ML-r2SCAN gives H in Cu at 700 K an intergranular segregation free energy of -0.20 eV. ML-r2SCAN predicts that Pd with Be in solid solution (650 K) has an intergranular segregation free energy of -0.53 eV. ML-r2SCAN predicts that Ni with In in solid solution (600 K) has an intergranular segregation free energy of -0.74 eV. ML-r2SCAN predicts that Al with W in solid solution (550 K) has an intergranular segregation free energy of -0.36 eV. ML-r2SCAN predicts that Pt with Zr in solid solution (600 K) has an intergranular segregation free energy of -0.18 eV. ML-r2SCAN predicts that Ag with Mg in solid solution (650 K) has an intergranular segregation free energy of -0.13 eV. ML-r2SCAN predicts that Ru with S in solid solution (600 K) has an intergranular segregation free energy of -1.67 eV. ML-r2SCAN predicts that Pd in Al at 900 K has an intergranular segregation free energy of -0.36 eV. ML-r2SCAN gives Pt with Sr in solid solution (600 K) an intergranular segregation free energy of -1.50 eV. ML-r2SCAN predicts that V in W at 500 K has an intergranular segregation free energy of -0.19 eV. ML-r2SCAN predicts that Ir with Mn in solid solution (550 K) has an intergranular segregation free energy of -0.16 eV. ML-r2SCAN predicts that Tl in Cu at 750 K has an intergranular segregation free energy of -0.73 eV. ML-r2SCAN gives Ti with In in solid solution (600 K) an intergranular segregation free energy of -0.23 eV. ML-r2SCAN predicts that Al with I in solid solution (700 K) has an intergranular segregation free energy of -1.77 eV. ML-r2SCAN gives Pt with K in solid solution (600 K) an intergranular segregation free energy of -1.30 eV. ML-r2SCAN gives Ir with Cd in solid solution (850 K) an intergranular segregation free energy of -0.79 eV. ML-r2SCAN predicts that I dissolved in Co (hcp) at 800 K has an intergranular segregation free energy of -1.14 eV. ML-r2SCAN predicts that Ag with K in solid solution (600 K) has an intergranular segregation free energy of -0.82 eV. ML-r2SCAN predicts that Au with Sb in solid solution (600 K) has an intergranular segregation free energy of -0.35 eV. ML-r2SCAN gives Au with Tl in solid solution (850 K) an intergranular segregation free energy of -0.37 eV. ML-r2SCAN gives Se in Cu at 750 K an intergranular segregation free energy of -0.79 eV. ML-r2SCAN gives S in Ru at 400 K an intergranular segregation free energy of -1.71 eV. ML-r2SCAN gives Cd in Co at 600 K an intergranular segregation free energy of -0.67 eV. ML-r2SCAN gives Ge in Pd at 550 K an intergranular segregation free energy of -0.61 eV. ML-r2SCAN gives P in Al at 750 K an intergranular segregation free energy of -0.57 eV. ML-r2SCAN gives Cu with Cd in solid solution (550 K) an intergranular segregation free energy of -0.51 eV. ML-r2SCAN gives Cu with Sr in solid solution (400 K) an intergranular segregation free energy of -2.00 eV. ML-r2SCAN gives In dissolved in Co (hcp) at 850 K an intergranular segregation free energy of -0.58 eV. ML-r2SCAN predicts that Br in Ni at 800 K has an intergranular segregation free energy of -1.24 eV. ML-r2SCAN gives Ir with Y in solid solution (800 K) an intergranular segregation free energy of -1.45 eV. ML-r2SCAN predicts that Pt with W in solid solution (450 K) has an intergranular segregation free energy of -0.05 eV. ML-r2SCAN predicts that Ni with Ti in solid solution (500 K) has an intergranular segregation free energy of -0.41 eV.